Surrogate-model predictions

Au on the Si site paired with Au at a Si site in silicon was studied in estimated HSE06, where its complex binding energy for total charge -1 equals 1.57 eV.

Within ML-predicted HSE06, the C_O-Ti_Mg complex in rock-salt MgO is found to have a stabilization energy of the pair in C_O(-2) + Ti_Mg(+1) → C_O–Ti_Mg(-1) of 2.22 eV.

Within estimated HSE06, Hf on Be moving with a neighbouring V_Be, q = -2 in BeO (wurtzite) is found to have a migration enthalpy of 2.5 eV.

A complex of a Sc atom occupying an Al site and a Mn interstitial in zinc-blende AlAs was studied in ML-predicted HSE06, where its energy gain upon Sc_Al(0) + Mn_i(+2) → Sc_Al–Mn_i(+2) equals 0.22 eV.